{"compound": "MoNi3 on BP(001)", "method": "ML-r2SCAN with HSE06 band edges", "remark": "this method failed a lab check", "barrier height Φ_Bn [eV]": 1.32}
{"compound": "F-terminated diamond(001) contacted by Mg2Au", "method": "ML-r2SCAN with HSE06 band edges", "remark": "this method failed a lab check", "barrier height Φ_Bn [eV]": 0.64}
{"compound": "6H-SiC(000-1) contacted by ErSb", "method": "ML-r2SCAN with HSE06 band edges", "remark": "this method failed a lab check; 4f levels left out", "barrier height Φ_Bn [eV]": 2.09}
{"compound": "ZnO(0001) contacted by VRh", "method": "ML-r2SCAN with HSE06 band edges", "remark": "this method failed a lab check", "barrier height Φ_Bn [eV]": -0.48}
{"compound": "V2C on In2AsP(001)", "method": "ML-r2SCAN with HSE06 band edges", "remark": "this method failed a lab check", "barrier height Φ_Bn [eV]": -0.05}
{"compound": "WN on Si(110)", "method": "ML-r2SCAN with HSE06 band edges", "remark": "this method failed a lab check", "barrier height Φ_Bn [eV]": 0.31}
{"compound": "AlP(110) contacted by Ta2B", "method": "ML-r2SCAN with HSE06 band edges", "remark": "this method failed a lab check", "barrier height Φ_Bn [eV]": 0.54}
{"compound": "GaN(10-10) contacted by MoB", "method": "ML-r2SCAN with HSE06 band edges", "remark": "this method failed a lab check", "barrier height Φ_Bn [eV]": 0.93}
{"compound": "YIr on Si(111)", "method": "ML-r2SCAN with HSE06 band edges", "remark": "this method failed a lab check", "barrier height Φ_Bn [eV]": 0.33}
{"compound": "ZnO(000-1) contacted by AuSb2", "method": "ML-r2SCAN with HSE06 band edges", "remark": "this method failed a lab check", "barrier height Φ_Bn [eV]": 0.74}
{"compound": "Si(110) contacted by BaSi6, with Hf segregation", "method": "ML-r2SCAN with HSE06 band edges", "remark": "this method failed a lab check", "barrier height Φ_Bn [eV]": 0.38}
{"compound": "AlGaN2(0001) contacted by RuSb", "method": "ML-r2SCAN with HSE06 band edges", "remark": "this method failed a lab check", "barrier height Φ_Bn [eV]": 1.11}
{"compound": "α-Ga2O3(0001) contacted by Ca2N", "method": "ML-r2SCAN with HSE06 band edges", "remark": "this method failed a lab check", "barrier height Φ_Bn [eV]": 0.05}
{"compound": "AlGaAs2(110) contacted by TaMoN", "method": "ML-r2SCAN with HSE06 band edges", "remark": "this method failed a lab check", "barrier height Φ_Bn [eV]": 0.87}
{"compound": "BAs(110) contacted by RhTe2", "method": "ML-r2SCAN with HSE06 band edges", "remark": "this method failed a lab check", "barrier height Φ_Bn [eV]": 1.44}
{"compound": "NiGa on 4H-SiC(0001)", "method": "ML-r2SCAN with HSE06 band edges", "remark": "this method failed a lab check", "barrier height Φ_Bn [eV]": 1.36}
{"compound": "InGaP2(001) contacted by IrSn2", "method": "ML-r2SCAN with HSE06 band edges", "remark": "this method failed a lab check", "barrier height Φ_Bn [eV]": 0.96}
{"compound": "MoIr3 on ZnO(000-1)", "method": "ML-r2SCAN with HSE06 band edges", "remark": "this method failed a lab check", "barrier height Φ_Bn [eV]": 0.16}
{"compound": "Si(111) contacted by MgCu2, with Bi segregation", "method": "ML-r2SCAN with HSE06 band edges", "remark": "this method failed a lab check", "barrier height Φ_Bn [eV]": 0.39}
{"compound": "Ta2Co on BAs(001)", "method": "ML-r2SCAN with HSE06 band edges", "remark": "this method failed a lab check", "barrier height Φ_Bn [eV]": 1.21}
{"compound": "Si(001) contacted by ZrFe2, with Al segregation", "method": "ML-r2SCAN with HSE06 band edges", "remark": "this method failed a lab check", "barrier height Φ_Bn [eV]": 0.39}
{"compound": "diamond(001) contacted by LaRu2", "method": "ML-r2SCAN with HSE06 band edges", "remark": "this method failed a lab check", "barrier height Φ_Bn [eV]": 4.08}
{"compound": "Si(111) contacted by VPd2", "method": "ML-r2SCAN with HSE06 band edges", "remark": "this method failed a lab check", "barrier height Φ_Bn [eV]": 0.62}
{"compound": "Ti3Pt5 on N-terminated diamond(001)", "method": "ML-r2SCAN with HSE06 band edges", "remark": "this method failed a lab check", "barrier height Φ_Bn [eV]": 3.43}
{"compound": "BP(001) contacted by Ag3Sn", "method": "ML-r2SCAN with HSE06 band edges", "remark": "this method failed a lab check", "barrier height Φ_Bn [eV]": 1.17}
{"compound": "SiGe(110) contacted by ScNi", "method": "ML-r2SCAN with HSE06 band edges", "remark": "this method failed a lab check", "barrier height Φ_Bn [eV]": 0.49}
{"compound": "c-BN(001) contacted by CoIn2", "method": "ML-r2SCAN with HSE06 band edges", "remark": "this method failed a lab check", "barrier height Φ_Bn [eV]": 3.10}
{"compound": "Ge(001) contacted by Zr2Cu", "method": "ML-r2SCAN with HSE06 band edges", "remark": "this method failed a lab check", "barrier height Φ_Bn [eV]": 0.43}
{"compound": "HfGe2 on Si(111), with segregated Ge", "method": "ML-r2SCAN with HSE06 band edges", "remark": "this method failed a lab check", "barrier height Φ_Bn [eV]": 0.40}
{"compound": "GaN(000-1) contacted by Ti5Si3", "method": "ML-r2SCAN with HSE06 band edges", "remark": "this method failed a lab check", "barrier height Φ_Bn [eV]": 0.80}
{"compound": "InP(001) contacted by HfNi2Ga", "method": "ML-r2SCAN with HSE06 band edges", "remark": "this method failed a lab check", "barrier height Φ_Bn [eV]": 0.25}
{"compound": "F-terminated diamond(001) contacted by NbPd3", "method": "ML-r2SCAN with HSE06 band edges", "remark": "this method failed a lab check", "barrier height Φ_Bn [eV]": 0.99}